These calculated values have been blurred a little, so none is exact.

According to approximate r²SCAN, the energy of transfer from bulk Si₀.₇₅Ge₀.₂₅ to bulk silicon for Sb substituting for Ge or Si at the Si/Si₀.₇₅Ge₀.₂₅(001) interface (2D concentration of 1.66×10¹⁴ atoms per cm²) (remark: the alloy is an ordered stand-in) equals about 0.0 eV.
According to approximate HSE06, the three-dimensional migration energy for diffusion of boron-site beryllium via boron vacancies in zincblende BN (No. 216, 4- charge state) (remark: The guest and the vacancy have formal charges of one sign, so they may repel, and be kept together only by the definition) equals 3.4 eV.
The migration energy along [0 0 1] that approximate r²SCAN assigns to diffusion of interstitial germanium in rutile SnO₂ (No. 136, 4+ charge state) is about 1.0 eV.
Our approximate r²SCAN estimate of the upper limit of the migration energy within the (1 0 0) plane for diffusion of oxygen-site fluorine via oxygen vacancies in β-Ga₂O₃ (No. 12, 3+ charge state) (remark: The guest and the vacancy have formal charges of one sign, so they may repel, and be kept together only by the definition) is 1.79 eV.
This section concerns K migration by the interstitial mechanism in ZnS (F-43m, zinc-blende, charge +1) (remark: The lowest form's or the saddle's largest moves, in the smaller cell and then in HSE06, add up to over 0.8 Å, so HSE06's value is less sure), whose three-dimensional migration energy in approximate r²SCAN is 0.50 eV.
Note that the approximate r²SCAN dopant energy at the interface relative to that in bulk GaAs for the Al₀.₅Ga₀.₅As/GaAs(001) heterostructure with an interfacial As atom replaced by P (2D concentration of 1.56×10¹⁴ atoms per cm²) is -0.1 eV.
Approximate HSE06 dopant energy at the interface relative to that in bulk Si₀.₅Ge₀.₅ for the Si₀.₅Ge₀.₅/Si(111) interface containing F interstitials (2D concentration of 1.95×10¹⁴ atoms per cm²) (remark: the alloy is an ordered stand-in): about 0.04 eV.
Approximate PBE0 | Ga on In's site next to interstitial F in bixbyite In2O3 (Ia-3) (remark: Ga_In–F_i can rearrange into a lower defect; F_i can rearrange into a lower defect) | binding energy for (Ga_In-Fᵢ)⁻¹ from Ga_In⁰ + Fᵢ⁻¹ (positive means attraction) | -0.16 eV
With exchange and correlation described by approximate HSE06, the charge-state transition level (+1/-1) under the CBM for an As_Te-As_Te pair in sphalerite-type CdTe (remark: a lower state of As_Te–As_Te(-1) may be missing; a lower state of As_Te–As_Te(+1) may be missing) is about 1.46 eV.
Approximate r²SCAN puts the E_form(vacancy) for diffusion of ruthenium-site aluminum via ruthenium vacancies in hcp Ru (No. 194) at about 3.0 eV.
We consider a Σ5(310) grain boundary in W with Cl in hole 1, for which the approximate r²SCAN per-defect segregation energy is -3.67 eV.
With approximate r2SCAN+rVV10 with HSE06 band edges, the valence-band edge of HfS₂ above that of MoTeSe for a MoTeSe/HfS₂ heterobilayer (remark: this method failed a lab check: barrier for holes) is about -0.4 eV.
